Machine-learning estimates, not calculations

| Formula | Case | Method | Remark | ε(2+/0) − E_v [eV] |
|---|---|---|---|---|
| hexagonal GaN | Cl_N–Nb_Ga complex | estimated DFT-HSE06 | shallow levels aren't counted | 3 |